Estimates for ideal, clean interfaces

surrogate r2SCAN+rVV10 gives cubic ZrIr3 (100) on a L10 MnPt (101) substrate a work of separation of 4.75 J m-2.

surrogate r2SCAN+rVV10 predicts that wurtzite-type BeO (11−20) with a Pt (111) overlayer (remark: this method failed a lab check: a work of adhesion's change between two substrates) has a work of separation of 0.86 J m-2.

surrogate r2SCAN+rVV10 predicts that tetragonal BiOF (001) on a rhombohedral InF3 (0001) substrate has a work of separation of 0.45 J m-2.

surrogate r2SCAN+rVV10 predicts that Pm-3m NdHg(110) on P42/mnm SnO2(110) (remark: this method failed a lab check: work of separation) has a work of separation of 2.47 J m-2.

surrogate r2SCAN+rVV10 predicts that rhombohedral Bi2GeTe4 (0001) on a cubic Si (110) substrate has a work of separation of 0.65 J m-2.

surrogate r2SCAN+rVV10 gives orthorhombic Hf3AlN (001) on a fcc Co (111) substrate a work of separation of 3.87 J m-2.

surrogate r2SCAN+rVV10 gives orthorhombic CaAg (001) on a cubic NdB6 (111) substrate a work of separation of 1.37 J m-2.

surrogate r2SCAN+rVV10 predicts that rock-salt MgO (100) on a fluorite-type HgF2 (100) substrate has a work of separation of 1.22 J m-2.

surrogate r2SCAN+rVV10 gives C15 MgCu2 (111) on a trigonal PtSe2 (0001) substrate a work of separation of 1.26 J m-2.

surrogate r2SCAN+rVV10 predicts that cubic Cu3Au (110) on a CsCl-type PrCd (110) substrate has a work of separation of 2.76 J m-2.

surrogate r2SCAN+rVV10 gives P6/mmm ThNi2(10-11) on P212121 GeF2(100) (remark: this method failed a lab check: work of separation) a work of separation of 2.85 J m-2.

surrogate r2SCAN+rVV10 gives orthorhombic SrNbO3 (100) on a tetragonal AlInP2 (112) [zincblende (110)] substrate (remark: this method failed a lab check: work of separation) a work of separation of 1.73 J m-2.

surrogate r2SCAN+rVV10 predicts that N-terminated antiperovskite-type Ti3AlN (111) with a Pb (001) overlayer (remark: this method has passed no lab check, and failed one on pairs that react) has a work of separation of 1.18 J m-2.

surrogate r2SCAN+rVV10 gives B2 TiTc (111) on a tetragonal ZrO2 (101) substrate (remark: this method failed a lab check: work of separation) a work of separation of 2.13 J m-2.

surrogate r2SCAN+rVV10 predicts that δ-NbN (100) on a cubic ScAs (100) substrate has a work of separation of 1.26 J m-2.

surrogate r2SCAN+rVV10 gives trigonal SiTe2 (0001) on a fcc Au (110) substrate a work of separation of 1.08 J m-2.